Estimates, from a fitted model

# ML-estimated modulus of compression [GPa]; ML-estimated atomic volume [Å³ per atom]
Ge0.02Si0.98O2, 41 12.92
La0.59Ca0.41MnO3, 150 11.36
Nb4Cr2O13, 150 11.47
HfCu, 120 16.91
BiSeCl, 30 27.4
CuSeO4, 54 12.29
TeN2, 23 18.88
Nb2SiMo2O12, 65 13.81
Lu5Ti3FeO15, 180 11.63
LaSr2O5, 100 15.77
N0.2C0.8, 56 10.00
LuNiO, 150 13.43
YRuBrO4, 72 16.09
InGaSe3, 36 26.5
Au2S3, 30 21.8
Li3PrSb2, 45 22.2